Surrogate-model predictions (not calculations):

## ZnGaCu14 (F-43m)
ML-r2SCAN meta-GGA results
electrical resistivity at 300 K: 3.83 μΩ-cm

## amorphous Ge36Ga6Te58
ML-HSE06 hybrid DFT results
remark: a learned potential made the glass
estimated band gap E$_g$ excluding band-tail states: 1.25 eV

## R3m Sb2TeSe2(0001) on I4/mcm W5Si3(101)
ML-r2SCAN+rVV10 results
remark: this method failed a lab check
work of separation: 1.64 J m-2

## 1L-HfS$_2$/Td-WTe$_2$
ML-r2SCAN+rVV10 with HSE06 band edges results
remark: this method failed a lab check
Schottky barrier Φ$_n$: 0.24 eV

## non-crystalline Ge$_{0.15}$Sb$_{0.13}$Te$_{0.45}$Se$_{0.27}$
ML-r2SCAN+rVV10 results
remark: a learned potential made the glass
formation energy per atom: -0.04 eV atom⁻¹

## LiPWO6 (P1)
ML-r2SCANh results
clamped-ion dielectric permittivity ε(∞): 3.34

## Co1 Fe7 Mn8 Zr8 (Amm2)
ML-r2SCAN meta-GGA results
plasma frequency ω$_p$: 1.93 eV

## Ga1 O1 P1 Zn1 (P3)
ML-r2SCANh results
static dielectric constant: 11.9

## Cs1 Cu1 Se2 Zn1 (Cmme)
ML-r2SCAN+rVV10 results
hole effective mass m$_h$*: 1.03 mₑ

## Al1 Mn1 Si1 (I4mm), As at an interstitial site, under the most favorable growth conditions for the defect
ML-r2SCAN with HSE06 band edges results
remark: further charges may be stable
E$_{form}$ (E$_F$ at midgap): 5.79 eV

## P4/mcc TaTe4(100) on I4/mmm OsAl2(001)
ML-r2SCAN+rVV10 results
remark: this method failed a lab check
work of separation: 1.30 J m-2

## (001) Al5 Ni2 surface (I4/mmm)
ML-DFT (PBEsol) results
work function: 4.07 eV

## C13H9AuCl3O (C2)
ML-r2SCAN+rVV10 results
formation energy per atom: -0.10 eV atom⁻¹

## hexagonal BaAgSb(10$\bar{1}$0)/cubic Ag$_2$O(110) stack
ML-r2SCAN+rVV10 with HSE06 band edges results
valence band offset ΔE$_v$ (positive if lower in Ag$_2$O): 1.36 eV

## 1L-MoS$_2$/Ru(10$\bar{1}$1)
ML-r2SCAN+rVV10 results
unrelaxed work of separation W$_{sep}$: 1.86 J m-2

## BaInO2I (Cmcm)
ML-r2SCAN meta-GGA results
electron band mass: 0.35 mₑ

## W (Im-3m), dilute Mo solute
ML-r2SCAN meta-GGA results
enthalpy of solution from the pure element: -0.11 eV

## N2 Se1 Th2 (P$\bar{3}$m1)
ML-r2SCAN meta-GGA results
average lattice thermal conductivity κ$_L$ at 300 K without isotope scattering (Boltzmann transport equation, r2SCAN): 16.9 W m-1 K-1

## amorphous SiO$_2$/HfO$_2$ stack with an oxide layer whose cations are 75% protactinium and 25% niobium
ML-r2SCAN meta-GGA results
remark: a learned potential made the glass; this method failed a lab check; the HfO2 is largely crystalline
ΔV$_T$: -0.199 V

## non-crystalline Ta$_{0.65}$Bi$_{0.3}$Ti$_{0.05}$O$_{2.175}$
ML-r2SCAN+rVV10 results
remark: a learned potential made the glass
ρ: 7.92 g/cm³

## amorphous SiO$_2$/HfO$_2$ stack with an oxide layer whose cations are 75% tantalum and 25% thallium
ML-r2SCAN meta-GGA results
remark: a learned potential made the glass; this method failed a lab check; the HfO2 is largely crystalline
ΔV$_T$: -0.452 V

## Br3 Nb1 Se1 (P2/c), Nb monovacancy
ML-HSE06 hybrid DFT results
remark: further charges may be stable
acceptor ionization energy (0/−1): 0.72 eV

## amorphous Si38Hf32Al30 oxide
ML-r2SCAN+rVV10 results
remark: a learned potential made the glass
formation energy per atom: -3.25 eV atom⁻¹

## a-Fe$_{0.65}$Co$_{0.19}$B$_{0.11}$P$_{0.05}$
ML-r2SCAN meta-GGA results
remark: a learned potential made the glass
formation energy per atom: 0.00 eV atom⁻¹